TlSbF6 [R-3m] by ML-r2SCAN meta-GGA -> n-type DOS effective mass 1.40 m_e
K4YLa3O8 [R-3m] by ML-r2SCAN meta-GGA -> n-type DOS effective mass 1.15 m_e
Li2ClF [P4/nmm] by ML-r2SCAN meta-GGA -> n-type DOS effective mass 0.58 m_e
BiAsS3 [P21/m] by ML-r²SCAN+rVV10 -> n-type DOS effective mass 0.59 m_e
Sr2O2H2BrLa [P3m1] by ML-r2SCAN meta-GGA -> n-type DOS effective mass 3.1 m_e
Cd3Ta2Zr3As4O24 [R-3m] by ML-r²SCAN+rVV10 -> n-type DOS effective mass 0.60 m_e
Rb7Zn2Ge7Au7S24 [Cmcm] by ML-r²SCAN+rVV10 -> n-type DOS effective mass 0.70 m_e
Ta2PbS6 [C2/m] by ML-r²SCAN+rVV10 -> n-type DOS effective mass 1.57 m_e
CaNa4Cl6 [Cmcm] by ML-r2SCAN meta-GGA -> n-type DOS effective mass 1.62 m_e
BeCuCsTe2 [Pbcm] by ML-r²SCAN+rVV10 -> n-type DOS effective mass 0.76 m_e
Sc2Sn2O7 [Cc] by ML-r2SCAN meta-GGA -> n-type DOS effective mass 0.44 m_e
TcK2I5 [Pmmm] by ML-r²SCAN+U+rVV10 -> n-type DOS effective mass 3.9 m_e